| Crystal | Space group | System | Theory | Remark | Result |
|---|---|---|---|---|---|
| SrPdP2O7 | C2/m | neutral Sr vacancy, Sr-rich | ML-r2SCAN meta-GGA | - | change in net magnetic moment 1.57 μB |
| MnCoB2 | Pmn21 | - | ML-r2SCAN meta-GGA | - | spin polarisation at the Fermi level -43 % |
| Ra6OS5 | C2/m | Ga substituting for Ra (Ga_Ra), under the most favorable growth conditions for the defect | ML-r2SCAN+rVV10 with HSE06 band edges | further charges may be stable | formation energy at the VBM for charge state +2 -0.37 eV |
| C16H16Cl2O2Pd | P2_1/c | - | ML-r2SCAN+rVV10 | - | m*_DOS,h 10.0 mₑ |
| PtRhTaHf | Pmmm | - | ML-r2SCAN meta-GGA | - | real part of the dielectric constant at a wavelength of 633 nm 0.9 |
| Ga3ScP4 | Cm | - | ML-r2SCAN meta-GGA | - | maximum energy harvesting figure of merit 0.28 GPa |
| MgPSe3(0001) on Ba3V2O8(0001) | - | - | ML-r2SCAN+rVV10 | - | interface dipole potential 0.30 eV |
| KMo3O14P2 | P2_1/m | - | ML-r2SCAN+U | - | ΔE to next VB (same spin) 0.010 eV |